* triclinic F₁₈Mg₂Zn₇ [P-1]: ML-r²SCAN conduction-band effective mass 0.49 m_0
* trigonal Ba₃MgO₉Sb₂ [P-3m1]: ML-r²SCAN conduction-band effective mass 0.260 m_0
* monoclinic Ca₁₁HfMo₃O₂₁Pb [P2₁/c]: ML-r²SCAN conduction-band effective mass 5.3 m_0
* CaZnSbBr [R-3m]: ML-r2SCAN+rVV10 conduction-band effective mass 0.260 m_0
* orthorhombic Ba₂CoFeO₆Pb₂ [Pmc2₁]: ML-r2SCAN+U conduction-band effective mass 0.81 m_0
* rhombohedral H₆Na₂O₆Sn [R-3]: ML-r2SCAN+rVV10 conduction-band effective mass 0.46 m_0
* orthorhombic BaSe₆SnY₂ [Pnnm]: ML-r²SCAN conduction-band effective mass 0.32 m_0
* monoclinic AlBH₃KO₁₀P₂ [C2/c]: ML-r²SCAN conduction-band effective mass 0.52 m_0